Values estimated by a neural network for possibly hypothetical materials.

Task: estimate the ML-r2SCAN+rVV10 result for N$_{2}$H$_{2}$O$_{4}$ in Pbca.
Answer: estimated band gap E$_{g}$ 3.84 eV